Learned estimates of DFT results for materials that may not exist.

With ML-r2SCAN+rVV10, we obtain for AlIn3Cu2Te8 [P3m1] a bare plasma frequency ω_pl of 1.49 eV.

Calculations on the (2 1 0) facet of CsCaF3 [Pm-3m] (from the bulk band edges) with ML-r2SCAN meta-GGA yield an ionization potential (IP) of 7.41 eV.

With ML-r2SCAN+rVV10 with HSE06 band edges, we obtain for cubic Ti3InN(100) on top of 6H SiC(0001)B (remark: this method failed a lab check) an n-SBH of 0.77 eV.

Calculations on Sr2CaH2O2 [I4/mmm] with ML-HSE06 hybrid DFT yield an estimated bandgap of 4.54 eV.

With ML-r2SCAN+rVV10 with HSE06 band edges, we obtain for hexagonal TaSi2(0001) on top of cubic Cu3NbS4(110) (remark: this method failed a lab check) an n-SBH of 1.08 eV.

With ML-r2SCAN+rVV10, we obtain for Ba3Bi4 [Cmcm] a heat of formation of -0.95 eV atom⁻¹.

Calculations on the Pd–Si(110) interface with ML-r2SCAN with HSE06 band edges (remark: this method failed a lab check) yield an n-SBH of 0.58 eV.

Calculations on the (1 1 2) facet of Sn4Al3Cu [P4/mmm] with an ML model of the study of adsorption in HSE06 (starting from r2SCAN's structures) yield a CH3 adsorption energy (HSE06) of 0.58 eV.